Values estimated by a neural network (not first-principles results)

[ML-DFT-r2SCAN] CeNi5 (P6/mmm): interband contribution to ε_2 at 2 eV = 27.6
[ML-DFT-r2SCAN] Ca3LaPt8 (R3m): interband contribution to ε_2 at 2 eV = 19.8
[ML-DFT-r2SCAN] BaAl3Co (I4mm): interband contribution to ε_2 at 2 eV = 17.8
[ML-DFT-r2SCAN] KTi2W2N5 (R-3m): interband contribution to ε_2 at 2 eV = 9.3
[ML-DFT-r2SCAN] BiZn2MoO8 (Cmmm): interband contribution to ε_2 at 2 eV = 3.15
[ML-DFT-r2SCAN] Sr3Pt4Sb4 (C2/m): interband contribution to ε_2 at 2 eV = 11.4
[ML-DFT-r2SCAN] La11ScIn4Pd10 (I4mm): interband contribution to ε_2 at 2 eV = 15.2
[ML-DFT-r2SCAN] NbNiCa (C2/m): interband contribution to ε_2 at 2 eV = 17.2
[ML-DFT-r2SCAN] YMg14Co (Pm): interband contribution to ε_2 at 2 eV = 17.1
[ML-DFT-r2SCAN] Nb10SiB6AsC5 (Cmmm): interband contribution to ε_2 at 2 eV = 24.1
[ML-DFT-r2SCAN] Pd4Ti3 (P6/mmm): interband contribution to ε_2 at 2 eV = 19.9
[ML-r²SCAN+U] Sr2TiNbO6 (P-4): interband contribution to ε_2 at 2 eV = 0.145
[ML-DFT-r2SCAN] SrCu6P4 (P-6m2): interband contribution to ε_2 at 2 eV = 7.0
[ML-DFT-r2SCAN] GaSi2 (I41/amd): interband contribution to ε_2 at 2 eV = 8.8
[ML-DFT-r2SCAN] SrRh2Ga2 (I4/mmm): interband contribution to ε_2 at 2 eV = 17.1
[ML-DFT-r2SCAN] La24Y2In8Co4Pt3 (Cmmm): interband contribution to ε_2 at 2 eV = 18.4